Approximate values: calculated results with some random noise added.

The entry for Ge on Ga's site next to Zn on Ga's site in beta-Ga2O3 (C2/m) records the approximate PBE0 binding energy E_b for Ge_{Ga}• + Zn_{Ga}× → (Ge_{Ga}-Zn_{Ga})• (energy cost of separating the pair) as about -0.09 eV.
Evaluating the binding energy E_b for Mg_{Hf}× + Sr_{Hf}× → (Mg_{Hf}-Sr_{Hf})× (energy cost of separating the pair) for the Mg_{Hf}-Sr_{Hf} complex in HfO₂ (hafnium oxide) (Pca2₁) (remark: the host may rearrange around Mg_Hf–Sr_Hf(0); the host may rearrange around Mg_Hf(0)) with approximate HSE gives 2.41 eV.
The value we adopt for the approximate HSE binding energy E_b for Fermi energy at the conduction band edge (energy cost of separating the pair) of the C_{Al}-Cl_{O} complex in α-alumina (remark: C_Al–Cl_O(-4) can rearrange into a lower defect; C_Al–Cl_O(-4) has rearranged away from the named sites; C_Al–Cl_O(-4) may not be converged; C_Al–Cl_O can rearrange into a lower defect; the host may rearrange around C_Al(-3); the host may rearrange around Cl_O(-1)) is 5.52 eV.
Using approximate HSE, we find that the binding energy E_b for Fermi energy at the conduction band edge (energy cost of separating the pair) for the Hf_{Zr}-Hf_{Zr} complex in baddeleyite (zirconia) is about -0.1 eV.
